{"formula": "Rb2RhS2", "sg": "Immm", "xc": "ML-r2SCAN+rVV10 and r2SCAN", "stiffness matrix element C66 [GPa]": 19}